Machine-learning estimates, not calculations

At the ML-estimated HSE06 level, the As_O-La_Zr complex in Hf0.5Zr0.5O2 in hafnia's polar orthorhombic form, with Hf and Zr in alternate (001) planes shows a binding energy (positive if they attract) (Fermi level at the conduction band's bottom) of -0.07 eV.

According to estimated HSE06, Li in place of one Ga atom paired with an O interstitial in β-Ga2O3 in C2/m has a pair binding energy (Li_Ga(-1) + O_i(0) → Li_Ga–O_i(-1)) of 1.59 eV.

According to surrogate HSE06, K on Hf's site next to interstitial H in polar orthorhombic HfO2 in Pca21 has a charge-neutral pair binding energy of 5.04 eV.

At the estimated HSE06 level, a nearest-neighbor pair of selenium at a phosphorus site and manganese on the gallium site in zinc-blende GaP (remark: shallow levels aren't counted) shows a transition level below conduction band (0/-1) of 0.5 eV.